These calculated values have been blurred a little, so none is exact

bixbyite Sc2O3, first-neighbour pair formed by the N_O substitutional defect and an empty O lattice site | approximate HSE06 | binding energy of the +2 complex 0.01 eV